# Approximate values from a learned model for materials that may not exist

SrZrBi2Te5 (space group P-31c) was studied in ML-r2SCAN+rVV10, where its shear modulus of elasticity equals 16.4 GPa.

NaGdPo2 (space group R-3m) was studied in ML-r2SCAN+rVV10, where its shear modulus of elasticity equals 19.4 GPa.

Sc3Zn2B4W3Au (space group P1, no. 1) was studied in ML-DFT (r2SCAN), where its shear modulus of elasticity equals 101 GPa.

Ce2W2Si2B (space group C2/m, no. 12) was studied in ML-DFT (r2SCAN), where its shear modulus of elasticity equals 67 GPa.

Cr(OH)Cl2·H2O (space group I41, no. 80) was studied in ML-DFT (r2SCAN), where its shear modulus of elasticity equals 15.2 GPa.

Within ML-DFT (r2SCAN), Li3Ag2AuGa4Al2O12 (space group Cmcm) is found to have a shear modulus of elasticity of 69 GPa.

Within ML-DFT (r2SCAN), Ca2IrZnN (space group P4/mmm, no. 123) is found to have a shear modulus of elasticity of 49 GPa.

Cu6AlTe2 (space group I4mm, no. 107) was studied in ML-DFT (LDA), where its shear modulus of elasticity equals 33.1 GPa.

Y10Al21Ga5Sn14 (space group P4mm, no. 99) was studied in ML-DFT (r2SCAN), where its shear modulus of elasticity equals 34.0 GPa.

Fe4PbC3 (space group P63/mmc, no. 194) was studied in ML-r2SCAN+rVV10, where its shear modulus of elasticity equals 74 GPa.

GdCoAl4 (space group Pmma, no. 51) was studied in ML-DFT (r2SCAN), where its shear modulus of elasticity equals 75 GPa.

Sc3Pd4Ga (space group P4/mmm, no. 123) was studied in ML-DFT (r2SCAN), where its shear modulus of elasticity equals 32.9 GPa.

Within ML-DFT (r2SCAN), Co6AlGe (space group P4/mmm, no. 123) is found to have a shear modulus of elasticity of 92 GPa.

Within ML-r2SCAN+rVV10, NaMg2InS4 (space group I-42m, no. 121) is found to have a shear modulus of elasticity of 14.5 GPa.

Within ML-DFT (r2SCAN), YPdMn4Al2 (space group I4/mmm) is found to have a shear modulus of elasticity of 54 GPa.

Zr22In3ReBiSb5 (space group F222, no. 22) was studied in ML-DFT (r2SCAN), where its shear modulus of elasticity equals 56 GPa.

PtZrBr8 (space group Cc, no. 9) was studied in ML-r2SCAN+rVV10, where its shear modulus of elasticity equals 7.2 GPa.

Ruddlesden-Popper Ba3Zr2S7 (space group I4/mmm, no. 139) was studied in ML-DFT (r2SCAN), where its shear modulus of elasticity equals 32.8 GPa.

Within ML-r2SCAN+rVV10, LaMnSi2IrRh2 (space group R-3m, no. 166) is found to have a shear modulus of elasticity of 84 GPa.

AlIn4Sn3Mo3N10 (space group P-42m, no. 111) was studied in ML-r2SCAN+rVV10, where its shear modulus of elasticity equals 51 GPa.

Within ML-DFT (r2SCAN), HfZr4N5 (space group I4/m) is found to have a shear modulus of elasticity of 160 GPa.

Ta2InSe (space group P63/mmc, no. 194) was studied in ML-DFT (r2SCAN), where its shear modulus of elasticity equals 47.3 GPa.

Within ML-DFT (r2SCAN), SrMg6Zr6 (space group Immm) is found to have a shear modulus of elasticity of 32.7 GPa.

La9Al2GaCo2Au4 (space group P3m1, no. 156) was studied in ML-DFT (r2SCAN), where its shear modulus of elasticity equals 16.9 GPa.